Machine-learning estimates, not calculations

| Compound | Theory | Remark | Result |
|---|---|---|---|
| P4/nmm PaAs2(001) on F-43m ScNiBi(110) | estimated r2SCAN+rVV10 | this method failed a lab check: work of separation | work per unit area to separate the interface into two free surfaces 1.38 J/m^2 |
| ScPt(110)/NaTmS2(10-14) interface | estimated r2SCAN+rVV10 | this method failed a lab check: work of separation | work per unit area to separate the interface into two free surfaces 1.26 J/m^2 |
| Fm-3m RbF(100) on Pnma SrHfO3(001) | estimated r2SCAN+rVV10 | - | work per unit area to separate the interface into two free surfaces 0.49 J/m^2 |
| P-3m1 CaI2(0001) on F-43m BN(111)B | estimated r2SCAN+rVV10 | - | work per unit area to separate the interface into two free surfaces 0.28 J/m^2 |
| Pca21 PtGeSe(010) on C2/m Ga2O3(100) | estimated r2SCAN+rVV10 | - | work per unit area to separate the interface into two free surfaces 0.4 J/m^2 |
| TaS2(0001)/Ta2B(001) interface | estimated r2SCAN+rVV10 | - | work per unit area to separate the interface into two free surfaces 2.78 J/m^2 |
| NbIr(110)/CaF2(111) interface | estimated r2SCAN+rVV10 | this method failed a lab check: work of separation | work per unit area to separate the interface into two free surfaces 0.8 J/m^2 |
| TiRu(111)/CrCl3(0001) interface | estimated r2SCAN+rVV10 | this method failed a lab check: work of separation | work per unit area to separate the interface into two free surfaces 0.76 J/m^2 |
| ZnGa2O4(100)/Li3NbO4(100) interface | estimated r2SCAN+rVV10 | - | work per unit area to separate the interface into two free surfaces 1.07 J/m^2 |
| TlAgTe(001)/ε-GaSe(0001) interface | estimated r2SCAN+rVV10 | - | work per unit area to separate the interface into two free surfaces 0.21 J/m^2 |
| K(110)/PdSi(011) stack | estimated r2SCAN+rVV10 | this method has passed no lab check, and failed one on pairs that react | reversible work per unit area to separate the interface into two free surfaces 1.39 J/m^2 |
| Na(110)/TiTc(100) interface | estimated r2SCAN+rVV10 | - | work per unit area to separate the interface into two free surfaces 1.4 J/m^2 |
| Ba2BiSbO6(10-11)/hexagonal MoTe2(0001) interface | estimated r2SCAN+rVV10 | - | work per unit area to separate the interface into two free surfaces 0.29 J/m^2 |
| R-3m LaCuO2(01-12) on Pnma GeSe(100) | estimated r2SCAN+rVV10 | - | work per unit area to separate the interface into two free surfaces 0.61 J/m^2 |
| P63/mmc Ru(10-10) on Fm-3m ScAs(100) | estimated r2SCAN+rVV10 | - | work per unit area to separate the interface into two free surfaces 3.11 J/m^2 |
| FeSn(20-21)/MnPt(101) interface | estimated r2SCAN+rVV10 | - | work per unit area to separate the interface into two free surfaces 2.72 J/m^2 |
| Zn(0001)/MoB2(01−12) stack | estimated r2SCAN+rVV10 | this method has passed no lab check, and failed one on pairs that react | reversible work per unit area to separate the interface into two free surfaces 2.53 J/m^2 |
| Fm-3m Yb(111) on C2/m TaSb2(10-1) | estimated r2SCAN+rVV10 | - | work per unit area to separate the interface into two free surfaces 2.05 J/m^2 |
| P4/mmm CuAu(001) on P21212 Pd7Se4(010) | estimated r2SCAN+rVV10 | - | work per unit area to separate the interface into two free surfaces 3.01 J/m^2 |
| La(001)/Ta-terminated Ta2N(0001) stack | estimated r2SCAN+rVV10 | this method has passed no lab check, and failed one on pairs that react | reversible work per unit area to separate the interface into two free surfaces 2.96 J/m^2 |
| Nb3Pt(100)/Sb(0001) interface | estimated r2SCAN+rVV10 | - | work per unit area to separate the interface into two free surfaces 2.49 J/m^2 |
| P6/mmm AlB2(10-11) on P63/mmc Li3P(10-10) | estimated r2SCAN+rVV10 | this method failed a lab check: work of separation | work per unit area to separate the interface into two free surfaces 0.82 J/m^2 |
| La(111)/ScN(001) stack | estimated r2SCAN+rVV10 | this method failed its lab check | reversible work per unit area to separate the interface into two free surfaces 1.52 J/m^2 |
| TiN(100)/CaH2(011) interface | estimated r2SCAN+rVV10 | this method failed a lab check: work of separation | work per unit area to separate the interface into two free surfaces 1.25 J/m^2 |
| Ni(111)/polar orthorhombic hafnia-structured HfO2(100) stack | estimated r2SCAN+rVV10 | this method failed a lab check: a work of adhesion's change between two substrates | reversible work per unit area to separate the interface into two free surfaces 1.48 J/m^2 |
| NbIr(100)/LaRhO3(001) interface | estimated r2SCAN+rVV10 | this method failed a lab check: work of separation | work per unit area to separate the interface into two free surfaces 4.48 J/m^2 |
| TiW(100) [bcc (100)]/Si(100) interface | estimated r2SCAN+rVV10 | this method failed a lab check: work of separation | work per unit area to separate the interface into two free surfaces 3.8 J/m^2 |
| Pm-3m ScPt(110) on P6/mmm YSi2(10-11) | estimated r2SCAN+rVV10 | - | work per unit area to separate the interface into two free surfaces 2.14 J/m^2 |
| YPd3(100)/Co3O4(100) interface | estimated r2SCAN+rVV10 | this method failed a lab check: work of separation | work per unit area to separate the interface into two free surfaces 4.44 J/m^2 |
| MoSi2(110)/WN(0001) interface | estimated r2SCAN+rVV10 | - | work per unit area to separate the interface into two free surfaces 5.25 J/m^2 |
| GaAs(111)B/BaCl2(001) interface | estimated r2SCAN+rVV10 | - | work per unit area to separate the interface into two free surfaces 0.44 J/m^2 |
| P63/mcm Hf5Al3N(10-11) on P63/mmc Be(0001) | estimated r2SCAN+rVV10 | - | work per unit area to separate the interface into two free surfaces 2.86 J/m^2 |